Rough figures, taken from calculations and perturbed at random.

For the Al_Hf-Sc_Hf complex in baddeleyite-type HfO2 (remark: the host may rearrange around Al_Hf–Sc_Hf(0)), approximate HSE gives the metastable transition level ε(0/-) measured down from the CBM as about 3.66 eV.
For reference, the approximate HSE metastable transition level ε(3+/2+) measured down from the CBM for the V_S-V_S complex in cubic SZn is about 3.14 eV.
We report the approximate HSE metastable transition level ε(+/0) measured down from the CBM for Si on Al's site next to Si on Al's site in zinc-blende AlAs (F-43m) as about 0.6 eV.
Checked the approximate HSE metastable transition level ε(2+/+) measured down from the CBM for the O_N-F_i complex in GaN (remark: O_N–F_i(+2) can rearrange into a lower defect) and got 3.4 eV.
The short answer is that the approximate HSE metastable transition level ε(+/0) measured down from the CBM for the C_O-Ga_Al complex in α-Al2O3 is about 5.21 eV.
Modelling the Sr_Hf-H_i complex in monoclinic HfO2 (remark: the host may rearrange around Sr_Hf–H_i(+1)) with approximate HSE, one finds that the metastable transition level ε(+/0) measured down from the CBM is 5.2 eV.
For the metastable transition level ε(8+/7+) measured down from the CBM for the N_O-H_i complex in anatase O2Ti (I41/amd) (remark: the host may rearrange around N_O–H_i(+8); N_O–H_i(+8) may not be converged), the approximate HSE value is 1.64 eV.
Question: For the H_i-H_i complex in C-type O3Sc2, what is the metastable transition level ε(-/2-) measured down from the CBM in approximate HSE? Answer: about 3.32 eV.
For Sc vacancy in cubic Sc2O3 (Ia-3), we find the approximate HSE metastable transition level ε(0/-) measured down from the CBM to be 3.6 eV.
For a system consisting of Ca on Zr's site next to Ge on Zr's site in monoclinic ZrO2 (P21/c), the approximate HSE metastable transition level ε(-/2-) measured down from the CBM is about 3.59 eV.
As for the H_i-H_i complex in θ-Al2O3, the metastable transition level ε(-/2-) measured down from the CBM with approximate HSE comes out at 3.20 eV.
